Approximate values: calculated results with some random noise added.

Method: approximate r2SCAN; property: solute-vacancy binding energy (positive = attractive); structure: Mn migration by the vacancy mechanism in Ni (Fm-3m, fcc, on Ni's site, paired with a vacancy of Ni); value: -0.01 eV.
System: P63mc InN(0001)A on P-6m2 InSe(0001); functional: approximate r2SCAN+rVV10 with HSE06 band edges; conduction band offset E<sub>c</sub>(InN) − E<sub>c</sub>(InSe): about -1.78 eV.
The entry for the Mn–vacancy pair moving on the Ag sublattice in silver (Ag) records the approximate r2SCAN highest transition state energy for dopant hopping as about 1.1 eV.
Next is monolayer GaSe stacked on monolayer GeI<sub>2</sub>, where approximate r2SCAN+rVV10 with HSE06 band edges puts the conduction band offset E<sub>c</sub>(GaSe) − E<sub>c</sub>(GeI<sub>2</sub>) at 0.16 eV.
The entry for the C–Cr complex (C<sub>Si</sub>–Cr<sub>i</sub>) in silicon (Si) records the approximate HSE06 complex binding energy for neutral defects (isolated defects minus complex) as about 0.7 eV.
The Schottky barrier to the conduction band that approximate r2SCAN+rVV10 with HSE06 band edges assigns to a cubic YZn(110)/cubic Ca<sub>3</sub>BiN(110) Schottky contact (remark: this method failed a lab check: a barrier's change between two metals on one substrate) is 0.5 eV.
When the Al–B complex (Al<sub>B</sub>–B<sub>N</sub>) in h-boron nitride is treated with approximate r2SCAN, the trap level E<sub>t</sub> − E<sub>v</sub> (1+/2+) is 0.4 eV.
Approximate r2SCAN puts the ΔE<sub>seg</sub> (In<sub>0.5</sub>Al<sub>0.5</sub>As bulk → interface) for interfacial Te occupying As or P lattice sites in the In<sub>0.5</sub>Al<sub>0.5</sub>As/InP(001) heterostructure (0.72×10¹⁴ atoms/cm²) at about -0.2 eV.
Note that the approximate HSE06 (Ansatz, on a learned potential's structure, mesh ang: 24) energy of segregation per defect for a Σ11(113) grain boundary in Rh with P in hole 1 is -0.9 eV.
For the Hf–N complex (Hf<sub>Al</sub>–N<sub>O</sub>) in rhombohedral lanthanum aluminate (R-3c, #167) (remark: Hf_Al–N_O(+4) has rearranged away from the named sites; Hf_Al–N_O(+4) may not be converged), approximate PBE0 gives the trap level E<sub>t</sub> − E<sub>v</sub> (2+/4+) as 1.9 eV.
We consider monolayer BiTeBr stacked on monolayer WSe<sub>2</sub> (remark: unreliable, as it has next to no gap), for which the approximate r2SCAN+rVV10 with HSE06 band edges conduction band offset E<sub>c</sub>(BiTeBr) − E<sub>c</sub>(WSe<sub>2</sub>) is -1.71 eV.
Applied to Au migration by the interstitial mechanism in GeO2 (P42/mnm, rutile, charge +3), approximate r2SCAN gives the migration barrier along [0 0 1] as 1.2 eV.
Approximate r2SCAN with HSE06 band edges puts the Schottky barrier to the conduction band for the ZrOs<sub>2</sub>/6H-SiC(000-1) interface (remark: this method failed its lab check) at 1.70 eV.
The trap depth E<sub>c</sub> − E<sub>t</sub> (1−/0) for the In–Li complex (In<sub>Ga</sub>–Li<sub>Ga</sub>) in gallium nitride (GaN), according to approximate HSE06, is 3.3 eV.
Note on Cr interstitial migration in germanium dioxide (GeO<sub>2</sub>) (P4<sub>2</sub>/mnm, #136, rutile, triply positive, unpaired electrons: 3): upper-bound estimate of the three-dimensional migration energy barrier with approximate r2SCAN is about 1.5 eV.
This section concerns Mo0.75W0.25Te2 on WTeSe, whose conduction band offset E<sub>c</sub>(Mo<sub>0.75</sub>W<sub>0.25</sub>Te<sub>2</sub>) − E<sub>c</sub>(WTeSe) in approximate r2SCAN+rVV10 with HSE06 band edges is -0.1 eV.
